Approximate values from a learned model (not first-principles results):

Calculations on La5HoZn4Si2 [Cmme] with ML-DFT (r2SCAN) yield an imaginary part of the interband dielectric function at 3 eV of 9.9. Calculations on Ca2Y2Al3 [R-3m] with ML-DFT (r2SCAN) yield an imaginary part of the interband dielectric function at 3 eV of 10.9.